compound  symmetry  theory  ρ$_{0}$ × λ [×10⁻¹⁶ Ω m²]
MnRu5Ir6  Cmmm  ML-r²SCAN  8.9
CuPd$_{3}$Au$_{2}$  P$\bar{1}$, No. 2  ML-r²SCAN  11.8
Na$_{2}$Ca$_{2}$FeCoH$_{4}$  P$\bar{3}$m1, No. 164  ML-r²SCAN  81
Zr$_{3}$V$_{3}$Sb$_{4}$  P$\bar{6}$2m, No. 189  ML-r2SCAN+rVV10  46.3
La$_{30}$Co$_{2}$Ni$_{39}$Ir$_{3}$  R3m, No. 160  ML-r²SCAN  40.1
IrPt4  I4/m  ML-r²SCAN  5.87
lanthanum monoxide  Fddd, No. 70  ML-r2SCAN+rVV10  80
LaMg$_{2}$In$_{2}$  I4/mmm, No. 139  ML-r²SCAN  27.3